Surrogate-model predictions for real and hypothetical materials.

crystal  space group  functional  maximum shear piezoelectric charge constant [pC/N]
K₃LiC₄N₄  R3c, no. 161  ML-r2SCAN  26
Be₄O₃S  P1, no. 1  ML-r2SCAN  2.6
MgIrGe2O7  Cm  ML-r2SCAN  12
Al₂CaAs₂O₇  R32, no. 155  ML-r2SCAN  7
BeSc₂CsTe₂Cl₅  P6₃mc, no. 186  ML-r²SCAN+rVV10 and r²SCAN  5
Ga₂SSe₂  I4₁md, no. 109  ML-r²SCAN+rVV10 and r²SCAN  4
SnK₂O₂  P2₁2₁2₁, no. 19  ML-r2SCAN  7
Lu₂TeS₂  I4₁md, no. 109  ML-r²SCAN+rVV10 and r²SCAN  5